Estimated by a model fitted to DFT

compound	system	functional	remark	result
zincblende AsGa	Re-Si pair (Re(Ga)–Si(Ga))	surrogate HSE06 hybrid DFT	-	binding energy (positive if they attract) (Re_Ga(-1) + Si_Ga(+1) → Re_Ga–Si_Ga(0)) 0.32 eV
cubic O3Y2	Hf-Ni pair (Hf(Y)–Ni(i))	ML-HSE06 hybrid DFT	shallow levels aren't counted	transition level below conduction band (+3/+2) 4.02 eV